Machine-learning estimates, not calculations

According to ML-r²SCAN+rVV10, P4/mmm FePt(001) on I4/mcm Cr5B3(101) has a work of separation per unit area of 5.78 J/m^2.
At the ML-r²SCAN+rVV10 level, F-43m ScAuSn(110) on F-43m CuCl(110) shows a work of separation per unit area of 1.22 J/m^2.
According to ML-r²SCAN+rVV10, Sr(111) on an O-terminated PdCoO₂(0001) substrate (remark: this method has passed no lab check, and failed one on pairs that react) has an interface separation energy of 4.67 J/m^2.
At the ML-r²SCAN+rVV10 level, Pnma Ni2Ge(100) on Pnma SrH2(100) (remark: this method failed a lab check: work of separation) shows a work of separation per unit area of 1.93 J/m^2.